Q: What does ML-r2SCAN+rVV10 give for Zn<sub>3</sub>La<sub>4</sub>O<sub>9</sub> (R32, No. 155)?
A: The V/N is 14.9 Å³/atom.